About these data: all values are estimated by a machine-learned model of the named method and are neither calculated nor measured. Some random noise has been added.

At the ML-HSE level, the complex binding energy (neutral pair from neutral constituents, energy cost of separating the pair) for the Sb_Si–Ta_Si complex in zinc blende SiC is about 0.4 eV.
Result for the Pt_i defect placed at the Bi (arsenic type)-on-Si(111) interface (remark: an idealized interface), ML-r²SCAN level, bulk-to-interface segregation energy: -1.3 eV.
Our ML-r²SCAN estimate of the work of separation (relaxed, with the impurity staying on whichever surface gives the lower energy) for the Rh(111)/O-ended PtCoO2(0001) stack with 1/4 ML of chlorine between the layers (remark: not checked against measurements) is 0.03 J/m^2.
For rutile-structured TiO2(100) covered first with an amount of hydrogen equivalent to 0.90 ML and then with Os(0001) (remark: not checked against measurements), we find the ML-r²SCAN interfacial work of separation to be 0.2 J/m^2.
